# Values estimated by a neural network for known or invented materials (not calculations)

ML-r2SCAN run on Yb2Co12P7 [P-6] finished: ρλ product along the best axis = 23.0 ×10⁻¹⁶ Ω m²
ML-r2SCAN run on Zr2In [I4/mmm] finished: ρλ product along the best axis = 10.5 ×10⁻¹⁶ Ω m²
ML-r2SCAN run on ordered LaGa1.5Al2.5 [Fmmm] finished: ρλ product along the best axis = 15.1 ×10⁻¹⁶ Ω m²
ML-r2SCAN+rVV10 run on Nb6VTe8S4 [Pbcn] finished: ρλ product along the best axis = 37.7 ×10⁻¹⁶ Ω m²
ML-r2SCAN run on Ta3ZnGe3 [C2/m] finished: ρλ product along the best axis = 21.6 ×10⁻¹⁶ Ω m²
ML-r2SCAN run on YNi2Zn5 [Immm] finished: ρλ product along the best axis = 9.3 ×10⁻¹⁶ Ω m²
ML-r2SCAN run on HfLaAl6 [P4/mmm] finished: ρλ product along the best axis = 15.2 ×10⁻¹⁶ Ω m²
ML-r2SCAN run on La2YMg5 [I4/mmm] finished: ρλ product along the best axis = 18.5 ×10⁻¹⁶ Ω m²
ML-r2SCAN run on Sc8AuCu2 [C2/m] finished: ρλ product along the best axis = 35.3 ×10⁻¹⁶ Ω m²
ML-r2SCAN run on Pd4Au4In [I4/mmm] finished: ρλ product along the best axis = 11.1 ×10⁻¹⁶ Ω m²
ML-r2SCAN run on BaAu2Ga5 [C2/m] finished: ρλ product along the best axis = 14.7 ×10⁻¹⁶ Ω m²
ML-r2SCAN run on V5InCu6 [Pm] finished: ρλ product along the best axis = 15.8 ×10⁻¹⁶ Ω m²
ML-r2SCAN run on YGaSi2 [Cmcm] finished: ρλ product along the best axis = 13.2 ×10⁻¹⁶ Ω m²
ML-r2SCAN run on Ni3Sn2 [C2/c] finished: ρλ product along the best axis = 11.8 ×10⁻¹⁶ Ω m²
ML-r2SCAN+rVV10 run on NbMo2Se4Br2 [R3m] finished: ρλ product along the best axis = 66.7 ×10⁻¹⁶ Ω m²
ML-r2SCAN run on Ti2Nb3Al2Ga [Pca21] finished: ρλ product along the best axis = 14.9 ×10⁻¹⁶ Ω m²
ML-r2SCAN run on Ba2NiIn3 [Fmmm] finished: ρλ product along the best axis = 16.8 ×10⁻¹⁶ Ω m²
ML-r2SCAN run on Co2NiPd8 [C2/m] finished: ρλ product along the best axis = 10.6 ×10⁻¹⁶ Ω m²
ML-r2SCAN run on Ba2RhIrGe4 [Amm2] finished: ρλ product along the best axis = 12.8 ×10⁻¹⁶ Ω m²
ML-r2SCAN run on CuCr2 [P63/mmc] finished: ρλ product along the best axis = 15.6 ×10⁻¹⁶ Ω m²
ML-r2SCAN run on Fe8Ni3Ir9Pd4Pt12 [P-4m2] finished: ρλ product along the best axis = 10.5 ×10⁻¹⁶ Ω m²
ML-r2SCAN run on Ir5In2P5 [I4mm] finished: ρλ product along the best axis = 24.9 ×10⁻¹⁶ Ω m²
ML-r2SCAN run on Si3YN4 [P63/mmc] finished: ρλ product along the best axis = 15.9 ×10⁻¹⁶ Ω m²
ML-r2SCAN run on Sc4NiSb [C2/c] finished: ρλ product along the best axis = 23.2 ×10⁻¹⁶ Ω m²